Rough figures, taken from calculations and perturbed at random

We ran approximate HSE06 on La in place of one Hf atom beside a F atom occupying an O site in monoclinic HfO2 and found that its +1/0 thermodynamic level (from VBM) is 0.84 eV.

When one F atom in place of a host O atom in the first coordination shell of C at a site normally held by O in corundum (Al2O3) is calculated with approximate HSE06 (remark: C_O–F_O(-1) has rearranged away from the named sites), the -1/-3 level relative to the VBM is 7.64 eV.

We ran approximate HSE06 on Be on Si's site next to interstitial F in 4H-SiC (remark: the host may rearrange around Be_Si–F_i(+1); Be_Si–F_i can rearrange into a lower defect) and found that its +1/0 level, VBM-referenced is 0.4 eV.

When carbon at a nitrogen site next to indium on the gallium site in wurtzite GaN is calculated with approximate HSE06 (remark: C_N–In_Ga(+5) may not be converged), the +5/+3 level relative to the VBM is 0.2 eV.

When B on Be's site next to a vacancy of Be in wurtzite BeO is calculated with approximate HSE06, the +2/+1 ionization level above the VBM is 0.58 eV.

When F substituting for O paired with an O vacancy in bixbyite Y2O3 is calculated with approximate HSE06 (remark: at or just beyond a band edge in HSE06), the E(-2/-3) − E_VBM is 5.65 eV.

We ran approximate HSE06 on a single Mg atom replacing Si immediately neighbouring a single Na interstitial in α-quartz SiO2 in P3221 (remark: the host may rearrange around Mg_Si–Na_i(-3); Mg_Si–Na_i(-3) may not be converged; at or just beyond a band edge in HSE06) and found that its energy of the -1/-3 transition above the valence band top is 8.29 eV.

When Ta on Hf's site next to a vacancy of O in Hf0.5Zr0.5O2 in hafnia's polar orthorhombic form, with Hf and Zr in alternate (001) planes is calculated with approximate HSE06, the E(+1/0) − E_VBM is 3.91 eV.